Surrogate-model predictions

Within ML-estimated r2SCAN+rVV10, Tl (0001)/RhSi (001) (FeSi type) (remark: this method has passed no lab check, and failed one on pairs that react) is found to have a work of separation (WoS) of 1.47 J/m².
ErSb (100) on a cubic C (111) substrate was studied in ML-estimated r2SCAN+rVV10 (remark: this method failed a lab check: work of separation), where its work of interfacial separation equals 2.9 J/m².
Within ML-estimated r2SCAN+rVV10, Ca₂AsI (10-14) on a K₃AuO (110) substrate is found to have a work of interfacial separation of 0.51 J/m².
Pm-3m PdCu3(110) on Pm-3m HoRh(100) was studied in ML-estimated r2SCAN+rVV10, where its work of interfacial separation equals 3.73 J/m².
Within ML-estimated r2SCAN+rVV10, Re (10-10) on a BeO (0001)B substrate (remark: this method failed a lab check: work of separation) is found to have a work of interfacial separation of 2.07 J/m².
Within ML-estimated r2SCAN+rVV10, C2 Ni5Ge3(100) on Fd-3m TiW(100) [bcc (100)] is found to have a work of interfacial separation of 4.98 J/m².
F-43m InP(110) on R-3m BaSiF6(11-20) was studied in ML-estimated r2SCAN+rVV10, where its work of interfacial separation equals 0.24 J/m².
ZrB₁₂ (100) on a ZnSnF₆ (01-12) substrate was studied in ML-estimated r2SCAN+rVV10 (remark: this method failed a lab check: work of separation), where its work of interfacial separation equals 1.09 J/m².
Within ML-estimated r2SCAN+rVV10, Hf₂Ge (101) on a RbCaF₃ (110) substrate (remark: this method failed a lab check: work of separation) is found to have a work of interfacial separation of 0.99 J/m².
Within ML-estimated r2SCAN+rVV10, TeO₃ (01-12) on an YCrO₃ (100) substrate is found to have a work of interfacial separation of 2.66 J/m².
Within ML-estimated r2SCAN+rVV10, PtCoO₂ (01-12) on a Mo₂C (101) substrate is found to have a work of interfacial separation of 3.1 J/m².
ZrSi (010) on a TiSi₂ (010) (Cmcm) substrate was studied in ML-estimated r2SCAN+rVV10, where its work of interfacial separation equals 2.97 J/m².
Within ML-estimated r2SCAN+rVV10, Y (0001)/HfC (110) (rock salt type) (remark: this method has passed no lab check, and failed one on pairs that react) is found to have a work of separation (WoS) of 4.22 J/m².
Within ML-estimated r2SCAN+rVV10, P21/c As2Se3(010) on I4/mmm Ba2SnO4(001) is found to have a work of interfacial separation of 0.42 J/m².
SrSe (100) on a Mg₂SiO₄ (010) substrate was studied in ML-estimated r2SCAN+rVV10, where its work of interfacial separation equals 0.96 J/m².
Within ML-estimated r2SCAN+rVV10, Pm-3m SrHg(110) on Pm-3m BaMoO3(111) is found to have a work of interfacial separation of 1.56 J/m².